Approximate values from a learned model for possibly hypothetical materials (not simulated directly).

ML-r²SCAN+rVV10 gives Sc6Co5Ga (#71) a modulus of rigidity of 65 GPa. ML-r²SCAN gives MgSiTeO6 (#2) a modulus of rigidity of 83 GPa. ML-r²SCAN gives Y3Al (Pm-3m) a modulus of rigidity of 34.0 GPa. ML-r²SCAN+rVV10 predicts that C12H16S2 (#7) has a modulus of rigidity of 4.9 GPa. ML-r²SCAN+rVV10 predicts that Sr2Ac6In2Ge3I12 (#166) has a modulus of rigidity of 10.4 GPa. ML-r²SCAN predicts that Cr3Co10B10Mo2W5 (#5) has a modulus of rigidity of 190 GPa. ML-GGA-PBEsol gives LiSe (P63/mmc) a modulus of rigidity of 19.4 GPa. ML-r²SCAN predicts that BiMg2NpO6 (#146) has a modulus of rigidity of 57 GPa.